Estimated by a model fitted to DFT

At the ML-estimated HSE06 level, the W_Hf-Cu_i complex in baddeleyite-type HfO2 (remark: shallow levels aren't counted) shows a position of the 0/-1 level above the VBM of 4.86 eV.
At the estimated HSE06 level, a nearest-neighbor pair of Pt at a Si site and an Al_Si substitution in 4H-SiC [P63mc] shows a pair binding energy (Al_Si(0) + Pt_Si(+1) → Al_Si–Pt_Si(+1)) of 0.67 eV.
At the estimated HSE06 hybrid DFT level, interstitial vanadium adjacent to interstitial Cu in Si (silicon) (remark: shallow levels aren't counted) shows a (+/0) charge transition level below the CBM of 0.45 eV.
At the ML-predicted HSE06 level, Al at a site normally held by Ga adjacent to the C_i defect in wurtzite GaN shows a complex binding energy for total charge 0 of 0.22 eV.
According to surrogate HSE06, the first-neighbour pair formed by substitutional C on the O site and one C atom in an interstitial position in theta-Al2O3 has a binding energy of the neutral pair of 3.15 eV.
At the ML-HSE06 level, the Sc_Ga substitutional defect directly beside one Cr atom in an interstitial position in beta-Ga2O3 [C2/m] (remark: shallow levels aren't counted) shows a location of ε(+3/+2) above the valence band edge of 1.34 eV.